Approximate values: calculated results with some random noise added.

Q: What is the approximate r2SCAN+rVV10 with HSE06 band edges Schottky barrier Φn for P-6m2 ZrTe(11-20) on Fm-3m BaF2(111) (remark: this method failed a lab check: a barrier's change between two metals on one substrate)? A: about 1.9 eV.
For the Schottky barrier Φn of ZrOs2 on GaN(000-1) (remark: this method failed its lab check), approximate r2SCAN with HSE06 band edges yields 1.47 eV.
In the approximate r2SCAN+rVV10 with HSE06 band edges description of Mo (110) on a ZnAs (010) substrate (remark: this method failed a lab check: a barrier's change between two metals on one substrate), the Schottky barrier Φn is 0.77 eV.
Note that the approximate r2SCAN+rVV10 with HSE06 band edges Schottky barrier Φn for TbTe (100) on a GaAs (110) substrate (remark: this method failed a lab check: a barrier's change between two metals on one substrate; 4f levels left out) is about 1.1 eV.
Question: For MoSi2 (001) on a SrY2O4 (001) substrate (remark: this method failed a lab check: a barrier's change between two metals on one substrate), what is the Schottky barrier Φn in approximate r2SCAN+rVV10 with HSE06 band edges? Answer: about 1.6 eV.
What does approximate r2SCAN with HSE06 band edges give for the Schottky barrier Φn of a GdB6/O-terminated diamond (111) Schottky junction (remark: this method failed its lab check; 4f levels left out)? 3.15 eV.
The Schottky barrier Φn for PdSb on InAs(001) (remark: this method failed its lab check), according to approximate r2SCAN with HSE06 band edges, is about -0.4 eV.
The Schottky barrier Φn obtained with approximate r2SCAN with HSE06 band edges for YSe on Si(001) (remark: this method failed its lab check) is 0.4 eV.
Method: approximate r2SCAN with HSE06 band edges; property: Schottky barrier Φn; structure: a Ni3Sn4/CdS (10-10) Schottky junction (remark: this method failed its lab check); value: about 0.46 eV.
Going by approximate r2SCAN+rVV10 with HSE06 band edges, the Schottky barrier Φn for Ni2Si (100) on an YNbO4 (010) substrate (remark: this method failed a lab check: a barrier's change between two metals on one substrate) should be about 1.1 eV.
The Schottky barrier Φn that approximate r2SCAN with HSE06 band edges assigns to a Zr2Cu/InAlAs2 (001) Schottky junction (remark: this method failed its lab check) is 0.55 eV.
For a RhSb/ZnO (10-10) Schottky junction (remark: this method failed its lab check), the Schottky barrier Φn expected from approximate r2SCAN with HSE06 band edges is about 0.00 eV.
According to approximate r2SCAN+rVV10 with HSE06 band edges, the Schottky barrier Φn for Ag(001) on Mg2SiO4(100) (olivine structure) equals about 3.4 eV.
The Schottky barrier Φn that approximate r2SCAN+rVV10 with HSE06 band edges assigns to Mo5Si3 (110) on a HfSe2 (0001) substrate (remark: this method failed a lab check: a barrier's change between two metals on one substrate) is about 0.3 eV.
When Cr3Ge on InAlAs2(001) (remark: this method failed its lab check) is treated with approximate r2SCAN with HSE06 band edges, the Schottky barrier Φn is 0.54 eV.
Result for ZrTe (11-20) on a Bi4O7 (010) substrate (remark: this method failed a lab check: a barrier's change between two metals on one substrate), approximate r2SCAN+rVV10 with HSE06 band edges level, Schottky barrier Φn: 0.07 eV.
We consider R-3m Bi(0001) on Amm2 BaTiO3(010) (remark: this method failed a lab check: a barrier's change between two metals on one substrate), for which the approximate r2SCAN+rVV10 with HSE06 band edges Schottky barrier Φn is 0.64 eV.
The approximate r2SCAN+rVV10 with HSE06 band edges Schottky barrier Φn for VIr3 (100) on a RuS2 (100) substrate (remark: this method failed a lab check: a barrier's change between two metals on one substrate) is 0.0 eV.
